Values estimated by a neural network for known or invented materials (not first-principles results):

a film of cubic CoSi(111) on cubic SiGe(110) was studied in ML-r2SCAN+rVV10 with HSE06 band edges (remark: this method failed a lab check), where its n-type Schottky barrier equals 0.79 eV.

Fm-3m Cu(100) on P42/mnm MgSb2O6(001), fit 2 was studied in ML-r2SCAN+rVV10 with HSE06 band edges (remark: this method failed a lab check), where its n-type Schottky barrier equals 0.81 eV.

a film of tetragonal MoSi$_{2}$(110) on rhombohedral KDyS$_{2}$(10-14) was studied in ML-r2SCAN+rVV10 with HSE06 band edges (remark: this method failed a lab check; 4f levels left out), where its n-type Schottky barrier equals 0.99 eV.

Within ML-r2SCAN+rVV10 with HSE06 band edges, a film of cubic NiAl(110) on hexagonal CdBr$_{2}$(0001) [4H polytype] (remark: this method failed a lab check) is found to have an n-type Schottky barrier of 0.68 eV.

Fm-3m Ag(110) on P21/m HfS3(001) was studied in ML-r2SCAN+rVV10 with HSE06 band edges (remark: this method failed a lab check), where its n-type Schottky barrier equals 0.24 eV.

Within ML-r2SCAN+rVV10 with HSE06 band edges, a film of TaN(10-11) [P-62m] on monoclinic NdSe$_{2}$(100) (remark: this method failed a lab check; 4f levels left out) is found to have an n-type Schottky barrier of -0.24 eV.

Within ML-r2SCAN+rVV10 with HSE06 band edges, a film of cubic ZrRh$_{3}$(110) on cubic HfO$_{2}$(111) (remark: this method failed a lab check) is found to have an n-type Schottky barrier of 1.97 eV.

a film of orthorhombic CoGe$_{2}$(201) on SnSe(010) [Cmcm] was studied in ML-r2SCAN+rVV10 with HSE06 band edges (remark: this method failed a lab check), where its n-type Schottky barrier equals 0.21 eV.

Within ML-r2SCAN+rVV10 with HSE06 band edges, a film of monoclinic HfTe$_{3}$(001) on orthorhombic Ag$_{2}$SO$_{4}$(011) (remark: this method failed a lab check) is found to have an n-type Schottky barrier of 2.15 eV.

a film of trigonal TiTe$_{2}$(0001) on monoclinic Gd$_{3}$BiO$_{3}$(100) was studied in ML-r2SCAN+rVV10 with HSE06 band edges (remark: this method failed a lab check; 4f levels left out), where its n-type Schottky barrier equals 0.97 eV.

Within ML-r2SCAN+rVV10 with HSE06 band edges, a film of hexagonal TaB$_{2}$(10-12) on cubic AlP(110) (remark: this method failed a lab check) is found to have an n-type Schottky barrier of 0.71 eV.

a film of hexagonal Mg(0001) on cubic Bi$_{4}$Ge$_{3}$O$_{12}$(110) was studied in ML-r2SCAN+rVV10 with HSE06 band edges (remark: this method failed a lab check), where its n-type Schottky barrier equals 1.33 eV.